Properties predicted by machine learning for materials that may not exist (not calculations)

[ML-DFT-r2SCAN] Be₆SeS₅ [C2/m]: vt = 4.77 km s⁻¹